Neural-network predictions for possibly hypothetical materials (not simulated directly).

KNaHCl in R3m, no. 160
functional: ML-r²SCAN+rVV10 shifted to the HSE06 gap
ordinary refractive index at 589 nm: 1.61

K2Ba2Ni3TeO12 in P-3m1
functional: ML-r²SCAN+U shifted to the HSE06 gap
ordinary refractive index at 589 nm: 1.99